Properties predicted by machine learning for possibly hypothetical materials (not first-principles results):

* BaZnAs2O5 in P-1: ML-r²SCAN mean electron mass 1.62 electron masses